Machine-learning estimates for real and hypothetical materials (not calculations).

* Nb2CS2 contact to 1L-PdSe2: ML-r2SCAN+rVV10 with HSE06 band edges (remark: this method failed a lab check) n-type SBH 1.73 eV
* HfSiS contact to 1L-PbI2: ML-r2SCAN+rVV10 with HSE06 band edges (remark: this method failed a lab check) n-type SBH 0.48 eV
* Ta (110) contact to 1L-MoS2: ML-r2SCAN+rVV10 with HSE06 band edges (remark: this method failed a lab check) n-type SBH 0.88 eV
* monolayer MoSe2 on Pd(111): ML-r2SCAN+rVV10 with HSE06 band edges (remark: this method failed a lab check) n-type SBH 1.01 eV
* Os (10-10) contact to 1L-PtS2: ML-r2SCAN+rVV10 with HSE06 band edges (remark: this method failed a lab check) n-type SBH 1.52 eV
* Td-WTe2 contact to 1L-SnSe2: ML-r2SCAN+rVV10 with HSE06 band edges (remark: this method failed a lab check) n-type SBH 0.21 eV
* Pb (111) contact to 1L-GaS: ML-r2SCAN+rVV10 with HSE06 band edges (remark: this method failed a lab check) n-type SBH 0.45 eV
* graphite contact to 1L-WSSe (Se side down): ML-r2SCAN+rVV10 with HSE06 band edges (remark: this method failed a lab check) n-type SBH 1.21 eV
* RuAl (110) contact to 1L-Bi2Te3: ML-r2SCAN+rVV10 with HSE06 band edges (remark: this method failed a lab check) n-type SBH -0.53 eV
* VTe2 contact to 1L-SnS: ML-r2SCAN+rVV10 with HSE06 band edges (remark: this method failed a lab check) n-type SBH 1.61 eV
* monolayer PdS2 on RhTe2: ML-r2SCAN+rVV10 with HSE06 band edges (remark: this method failed a lab check) n-type SBH 0.96 eV
* monolayer antimonene on ZrN(100): ML-r2SCAN+rVV10 with HSE06 band edges (remark: this method failed a lab check) n-type SBH 0.52 eV
* TaN (110) contact to 1L-HfSe2: ML-r2SCAN+rVV10 with HSE06 band edges (remark: this method failed a lab check) n-type SBH 0.14 eV
* Ni (111) contact to 1L-HfSe2: ML-r2SCAN+rVV10 with HSE06 band edges (remark: this method failed a lab check) n-type SBH 0.23 eV
* HfSiS contact to 1L-ZrNCl: ML-r2SCAN+rVV10 with HSE06 band edges (remark: this method failed a lab check) n-type SBH 0.30 eV
* monolayer MoTe2 on TaSe2: ML-r2SCAN+rVV10 with HSE06 band edges (remark: this method failed a lab check) n-type SBH 1.37 eV
* Bi (0001) contact to 1L-MoSi2N4: ML-r2SCAN+rVV10 with HSE06 band edges (remark: this method failed a lab check) n-type SBH 0.30 eV
* monolayer PbI2 on TaN(110): ML-r2SCAN+rVV10 with HSE06 band edges (remark: this method failed a lab check) n-type SBH 1.04 eV
* ZrTe2 contact to 1L-HfS2: ML-r2SCAN+rVV10 with HSE06 band edges (remark: this method failed a lab check) n-type SBH 0.29 eV
* Y (10-10) contact to 1L-PtS2: ML-r2SCAN+rVV10 with HSE06 band edges (remark: this method failed a lab check) n-type SBH 1.76 eV
* monolayer PbI2 on Pt(111): ML-r2SCAN+rVV10 with HSE06 band edges (remark: this method failed a lab check) n-type SBH 0.59 eV
* NiAl (110) contact to 1L-α-In2Se3 (tetrahedral In down): ML-r2SCAN+rVV10 with HSE06 band edges (remark: this method failed a lab check) n-type SBH 0.56 eV
* monolayer PtS2 on TaC(100): ML-r2SCAN+rVV10 with HSE06 band edges (remark: this method failed a lab check) n-type SBH 0.75 eV
* AuIn2 (111) contact to 1L-ZrSe2: ML-r2SCAN+rVV10 with HSE06 band edges (remark: this method failed a lab check) n-type SBH 0.24 eV
* Al (111) contact to 1L-MoSSe (Se side down): ML-r2SCAN+rVV10 with HSE06 band edges (remark: this method failed a lab check) n-type SBH 0.68 eV
* monolayer α-In2Se3 (octahedral In down) on Ca2N: ML-r2SCAN+rVV10 with HSE06 band edges (remark: this method failed a lab check) n-type SBH -0.22 eV
* Ir (110) contact to 1L-SnO: ML-r2SCAN+rVV10 with HSE06 band edges (remark: this method failed a lab check) n-type SBH 2.10 eV
* monolayer WS2 on graphite: ML-r2SCAN+rVV10 with HSE06 band edges (remark: this method failed a lab check) n-type SBH 0.71 eV
* Nb (110) contact to 1L-SnSe2: ML-r2SCAN+rVV10 with HSE06 band edges (remark: this method failed a lab check) n-type SBH 0.59 eV
* monolayer ZrSe2 on Hf(0001): ML-r2SCAN+rVV10 with HSE06 band edges (remark: this method failed a lab check) n-type SBH 0.36 eV
* Zn (0001) contact to 1L-arsenene: ML-r2SCAN+rVV10 with HSE06 band edges (remark: this method failed a lab check) n-type SBH 0.64 eV
* Mo (111) contact to 1L-BiOCl: ML-r2SCAN+rVV10 with HSE06 band edges (remark: this method failed a lab check) n-type SBH -0.55 eV